Estimated by a model fitted to DFT

LaB$_{6}$(111) deposited on CoAl$_{2}$O$_{4}$(111) by estimated r2SCAN+rVV10 (remark: this method failed a lab check: work of separation) -> work of separation W$_{sep}$ 1.29 J/m2
Bi(0001) on CdF$_{2}$(111) by estimated r2SCAN+rVV10 (remark: this method failed a lab check: a work of adhesion's change between two substrates) -> work of separation W$_{sep}$ 0.41 J/m2
YMg(100) deposited on BaSnO$_{3}$(100) by estimated r2SCAN+rVV10 (remark: this method failed a lab check: work of separation) -> work of separation W$_{sep}$ 4.14 J/m2
LiAlSi(110) deposited on InSb(110) by estimated r2SCAN+rVV10 -> work of separation W$_{sep}$ 0.83 J/m2
KYS$_{2}$(0001) deposited on RbNdSe$_{2}$(10$\bar{1}$4) by estimated r2SCAN+rVV10 -> work of separation W$_{sep}$ 0.36 J/m2
GeSe(001) deposited on BiOF(001) by estimated r2SCAN+rVV10 -> work of separation W$_{sep}$ 0.19 J/m2
R-3m NaInSe2(11-20) on Fm-3m BaTe(100) by estimated r2SCAN+rVV10 -> work of separation W$_{sep}$ 0.5 J/m2
YCu$_{5}$(11$\bar{2}$1) deposited on TiB$_{2}$(10$\bar{1}$1) by estimated r2SCAN+rVV10 -> work of separation W$_{sep}$ 3.47 J/m2